Machine-learning estimates (not simulated directly)

amorphous (SiO₂)₀.₇₈₉(Y₂O₃)₀.₁₁₁(TiO₂)₀.₁
functional: ML-r2SCAN meta-GGA
remark: a learned potential made the glass
energy of formation per atom: -3.11 eV per atom

amorphous As₄₇Te₂₉Se₂₄ (at.%)
functional: ML-r²SCAN+D3
remark: a learned potential made the glass
energy of formation per atom: 0.07 eV per atom

amorphous (Al₂O₃)₀.₃₂₅(TiO₂)₀.₄₇₇(SiO₂)₀.₁₉₉
functional: ML-r2SCAN meta-GGA
remark: a learned potential made the glass
energy of formation per atom: -3.05 eV per atom

amorphous (SiO₂)₀.₅₄₁(MgO)₀.₃₇₈(Al₂O₃)₀.₀₈₁
functional: ML-r2SCAN meta-GGA
remark: a learned potential made the glass
energy of formation per atom: -2.96 eV per atom

amorphous Ge₂₄As₁₆Se₆₀ (at.%)
functional: ML-r²SCAN+D3
remark: a learned potential made the glass
energy of formation per atom: -0.12 eV per atom

amorphous Ga₉As₄₆Te₂₇Se₁₈ (at.%)
functional: ML-r²SCAN+D3
remark: a learned potential made the glass
energy of formation per atom: -0.02 eV per atom

amorphous Al19Se54S27
functional: ML-r²SCAN+D3
remark: a learned potential made the glass
energy of formation per atom: -0.31 eV per atom

amorphous Si₀.₈₂La₀.₁₄Ta₀.₀₄O₁.₄₁₈N₀.₃₅₅
functional: ML-r2SCAN meta-GGA
remark: a learned potential made the glass
energy of formation per atom: -2.59 eV per atom